Estimated by a model fitted to DFT

a film of ZrTe2(0001) (P-3m1) on In(101) (I4/mmm) was studied in estimated r2SCAN+rVV10, where its work of separation equals 0.5 J m⁻².
Within estimated r2SCAN+rVV10, a film of KO(110) (Cmce) on PbZrO3(100) (Pbam) is found to have a work of separation of 1 J m⁻².
a film of CdSe(110) (F-43m) on BaAgP(10-10) (P6_3/mmc) was studied in estimated r2SCAN+rVV10, where its work of separation equals 0.7 J m⁻².
Within estimated r2SCAN+rVV10, a film of HfRu(110) (Pm-3m) on MoTe2(001) (P2_1/m) is found to have a work of separation of 1.8 J m⁻².